ML-r2SCAN with HSE06 band edges gives the P_Cr defect in Péligot's salt (KCrO3Cl) (remark: further charges may be stable) a transition level ε(+1/0) measured from the VBM of 1.41 eV.
ML-HSE06 gives In on Au's site in RaAu2S2 (space group I41/amd) (remark: further charges may be stable) a transition level ε(+1/0) measured from the VBM of 0.99 eV.
ML-HSE06 predicts that interstitial H in Sc2Se3 (space group C2/m) (remark: further charges may be stable) has a transition level ε(+1/0) measured from the VBM of 1.36 eV.
ML-r2SCAN+rVV10 with HSE06 band edges predicts that the Ba_K defect in orthorhombic NbK3Se4 (space group Pnma, #62) (remark: further charges may be stable) has a transition level ε(+1/0) measured from the VBM of 2.09 eV.